Machine-learning estimates, not calculations

Q: What does surrogate r²SCAN+rVV10 give for monoclinic Y2Si2O7 (110) covered by hexagonal Nb2AlC (0001) (remark: this method failed a lab check: work of separation)?
A: The work of interfacial separation is 1.68 J m⁻².

Q: What does surrogate r²SCAN+rVV10 give for cubic LaTe (100) covered by hexagonal NbB2 (10-11)?
A: The work of interfacial separation is 1.52 J m⁻².

Q: What does surrogate r²SCAN+rVV10 give for tetragonal Cu2ZnSiTe4 (001) covered by tetragonal PrOCl (001)?
A: The work of interfacial separation is 0.4 J m⁻².

Q: What does surrogate r²SCAN+rVV10 give for Fm-3m Al(110) on Pnma ZrPtGe(001)?
A: The work of interfacial separation is 3.3 J m⁻².

Q: What does surrogate r²SCAN+rVV10 give for trigonal BaMg2As2 (10-11) covered by orthorhombic BaSiO3 (001)?
A: The work of interfacial separation is 0.59 J m⁻².

Task: estimate the surrogate r²SCAN+rVV10 result for Pm-3m NiAl(110) on P-6m2 NbN(10-11).
Answer: work of interfacial separation 3.32 J m⁻²

Task: estimate the surrogate r²SCAN+rVV10 result for tetragonal ZrO2 (101) covered by orthorhombic MgGeN2 (100).
Answer: work of interfacial separation 2.14 J m⁻²

Q: What does surrogate r²SCAN+rVV10 give for orthorhombic V2MoO8 (010) covered by orthorhombic CuSbS2 (001)?
A: The work of interfacial separation is 0.64 J m⁻².

Q: What does surrogate r²SCAN+rVV10 give for cubic SrO (100) covered by tetragonal Cu2ZnSnSe4 (100)?
A: The work of interfacial separation is 0.38 J m⁻².

Task: estimate the surrogate r²SCAN+rVV10 result for Pm-3m RuAl(111) on I4/mcm Fe2B(001).
Answer: work of interfacial separation 4.61 J m⁻²

Q: What does surrogate r²SCAN+rVV10 give for CuZn(110) on NbSi2(11−21) (C40 structure) (remark: this method has passed no lab check, and failed one on pairs that react)?
A: The work of separation (WoS) is 2.81 J m⁻².

Task: estimate the surrogate r²SCAN+rVV10 result for cubic C (100) covered by orthorhombic KO (110).
Answer: work of interfacial separation 0.94 J m⁻²